Sr4ZrTi3Pd [Cmmm]
functional: ML-r2SCAN meta-GGA
interband contribution to ε_2 at 3 eV: 7.43

Ca2Fe3CuGe4 [P-4m2]
functional: ML-r2SCAN meta-GGA
interband contribution to ε_2 at 3 eV: 10.6

Ba5La15Ge14N5 [Pnma]
functional: ML-r2SCAN meta-GGA
interband contribution to ε_2 at 3 eV: 11.9

Sr2Mg2MnGe3Pt [Cmc21]
functional: ML-r2SCAN meta-GGA
interband contribution to ε_2 at 3 eV: 14.0

BaMgIrPt2 [P4/mmm]
functional: ML-r2SCAN meta-GGA
interband contribution to ε_2 at 3 eV: 11.9

Rb2Th2Zr6Si4C3 [C2/m]
functional: ML-r2SCAN meta-GGA
interband contribution to ε_2 at 3 eV: 11.0

Sc2In9SbRu9Rh3 [Amm2]
functional: ML-r2SCAN meta-GGA
interband contribution to ε_2 at 3 eV: 13.0

FeCoAuCu [F-43m]
functional: ML-r2SCAN meta-GGA
interband contribution to ε_2 at 3 eV: 11.4

TiVAl [P4/nmm]
functional: ML-r2SCAN meta-GGA
interband contribution to ε_2 at 3 eV: 18.0

Mg2Zr6Al4ZnRh4 [P4/mmm]
functional: ML-r2SCAN meta-GGA
interband contribution to ε_2 at 3 eV: 15.5

Y2Pt4CrP3 [P-4m2]
functional: ML-r2SCAN meta-GGA
interband contribution to ε_2 at 3 eV: 13.6

SrRhPdIr2 [Fmm2]
functional: ML-r2SCAN meta-GGA
interband contribution to ε_2 at 3 eV: 13.9